All values below are estimates from a machine-learned model of what the named method would give, not calculations or measurements. Some random noise has been added.

This section concerns a pair made of lithium replacing silicon and vanadium replacing silicon in zinc-blende Si₀.₅Ge₀.₅ (F4̄3m, an ordered alloy), whose binding energy E_b (neutral pair from neutral constituents, energy released on pairing) in estimated HSE06 hybrid DFT is about 1.1 eV.
Method: estimated r2SCAN meta-GGA; property: film-substrate work of separation (including relaxation, with the impurity remaining on the surface where it is more stable); structure: a film of Sn(100) on Ta-terminated TaB₂(0001) with hydrogen impurities at 2.0e14 cm⁻² at the interface (remark: not checked against measurements); value: 2.3 J/m^2.
According to estimated HSE06 hybrid DFT, the pairing energy (isolated defects minus complex) for neutral pair from neutral constituents for Sn-site Cd neighboring Sn-site Pt in cassiterite (tin(IV) oxide) equals 0.6 eV.
The table lists the estimated HSE06 hybrid DFT binding energy (positive if they attract) (between neutral defects) for a Ta interstitial complexed with a vanadium interstitial in cadmium telluride as 3.0 eV.
For a system consisting of the Mg(0001)/TiN(001) interface with sulfur at a dose of 8.1e14 cm^-2 (remark: not checked against measurements), the estimated r2SCAN meta-GGA relaxed work of separation (cost per unit area of detaching the film, with the impurity on the more favourable face) is 0.64 J/m^2.
Evaluating the binding energy (isolated defects minus complex) for neutral pair from neutral constituents for the complex formed by substitutional bromine on the fluorine site and vanadium in an interstitial position in CaF₂ (calcium difluoride) (Fm-3m) with estimated HSE06 hybrid DFT gives -0.3 eV.
For a pair of adjacent defects in MoTe₂ monolayer comprising the boron adatom and the Te monovacancy, the association energy (energy released on pairing, with all species neutral) expected from estimated HSE06 hybrid DFT is 1.81 eV.
If estimated r2SCAN meta-GGA is used for interstitial lithium at the boundary between Ge(110) and a film of Sb (remark: an idealized interface), the resulting segregation energy (final minus initial energy as the dopant leaves the semiconductor interior for the best interface site) is about -1.5 eV.
Modelling HfSi (FeB type) on Ge(110) with a single iron interstitial at the interface (remark: an idealized interface) with estimated r2SCAN meta-GGA, one finds that the segregation energy (minimum dopant energy over interface sites minus its energy within the semiconductor) is -3.14 eV.
Result for arsenic on a host lattice site located at the Si(001)/Rh₂Ge (Co2Si type) boundary (remark: an idealized interface), estimated r2SCAN meta-GGA level, segregation energy: about -1.6 eV.
Within estimated r2SCAN+rVV10, the relaxed adhesion energy (work per area to split the interface, minimized over which surface keeps the impurity) for the Mo(110)-on-ZrN(110) interface carrying hydrogen at 9.0 atoms per nm² (remark: this method has passed no lab check, and failed one on pairs that react) comes to 2.94 J/m^2.
The table lists the estimated r2SCAN+rVV10 relaxed work of separation (impurity left on the energetically preferred surface) for a layer of Sn(100) on a substrate of Si-terminated Ti₃SiC₂(0001) with aluminum at an areal density of 2.1 nm^-2 sandwiched between them (remark: this method has passed no lab check, and failed one on pairs that react) as 1.4 J/m^2.
The short answer is that the estimated r2SCAN meta-GGA interfacial work of separation (both surfaces relaxed, impurity retained by the one that binds it more strongly) for the Al(111)/SnO₂(110) interface with nitrogen at a dose of 1.2e15 cm^-2 (remark: not checked against measurements) is about 2.26 J/m^2.
The estimated HSE06 hybrid DFT number for the binding energy (positive if they attract) (between neutral defects) of an As–Nb defect pair (As_O–Nbᵢ) in θ-aluminum oxide is about 5.4 eV.
Estimated HSE06 hybrid DFT interstitial-to-cluster binding energy for the fluorine interstitial attached to the vacancy-dopant cluster CV in silicon-I (remark: all defects neutral): 3.5 eV.
Estimated r2SCAN+rVV10 relaxed adhesion energy (work per area to split the interface, minimized over which surface keeps the impurity) for the RuAl(110)/VC(001) boundary decorated with fluorine impurities at 3.9e14 cm⁻² (remark: this method has passed no lab check, and failed one on pairs that react): about 1.1 J/m^2.
